These calculated values have been blurred a little, so none is exact.

The top of the highest hop in which the guest moves obtained with approximate r2SCAN meta-GGA for V_Ga-mediated Ti_Ga diffusion in zincblende GaSb (-2 charge state) is 0.29 eV.
Method: approximate r2SCAN meta-GGA; property: transition level above valence band (+1/0); structure: hafnium-site titanium neighboring interstitial hydrogen (Ti_Hf–Hᵢ) in orthorhombic HfO₂ (#29); value: 2.8 eV.
For Fm-3m Ir2P(100) on P-6m2 MoP(0001), the work of separation expected from approximate r²SCAN+rVV10 is about 6.1 J/m².
Estimated segregation energy (from the interior of Si) for N_Ge or N_Si at the interface between Si and the Si₀.₇₅Ge₀.₂₅(001) substrate (1.66×10¹⁴ per cm²) (remark: another sort of site lies lower; the alloy is an ordered stand-in; a nearly equal site gives another shift) (approximate HSE06 hybrid DFT): -0.06 eV.
With approximate r2SCAN meta-GGA, the vacancy formation energy for V_Al-mediated Re_Al diffusion in fcc Al (remark: The lowest form has the vacancy as far from the guest as the definition allows, so they may repel, and be kept together only by the definition) is 1.03 eV.
Modelling the In₀.₅Al₀.₅As/In₀.₅Ga₀.₅As(001) heterojunction with an interfacial P_As defect (1.44×10¹⁴ per cm²) with approximate r2SCAN meta-GGA, one finds that the energy relative to the main interface site (in place of As, in the first atomic layer of In0.5Ga0.5As) is about 0.04 eV.
If approximate r²SCAN+rVV10 with HSE06 band edges is used for Hf(0001) on MgO(001) (rock salt structure), the resulting electron barrier is 2.69 eV.
In the case of Bi substituting for Ge or Si at the Si₀.₅Ge₀.₅/Si(001) heterointerface (0.84×10¹⁴ per cm²) (remark: the alloy is an ordered stand-in), the segregation energy (from the interior of Si) from approximate r2SCAN meta-GGA is about 0.0 eV.
Note on Sc_Ga or Sc_In at the In₀.₂₅Ga₀.₇₅N/GaN(0001) interface (2.85×10¹⁴ per cm²) (remark: a nearly equal site gives another shift): segregation energy (from the interior of In0.25Ga0.75N) with approximate r2SCAN meta-GGA is about -0.1 eV.
The binding energy (positive if they attract) (Cl_C(+1) + Si_C(0) → Cl_C–Si_C(+1)) obtained with approximate r2SCAN meta-GGA for Cl on C's site next to Si on C's site in 4H-SiC (P63mc) is 0.23 eV.
Applied to thallium replacing germanium or silicon at the interface of Si₀.₅Ge₀.₅ grown on (001)-oriented germanium (1.55×10¹⁴ per cm²) (remark: the alloy is an ordered stand-in), approximate r2SCAN meta-GGA gives the segregation energy (from the interior of Si0.5Ge0.5) as about -0.20 eV.
This section concerns P for Si in plane 2 (site 4, with 1 Ni, 2 Ge and 2 Si as neighbours) at a contact of amorphous Ni0.50(Si,Ge)0.50 on Si0.5Ge0.5, sample 4, whose segregation energy from the bulk in approximate r²SCAN (VASP, relaxed) is about -1.16 eV.
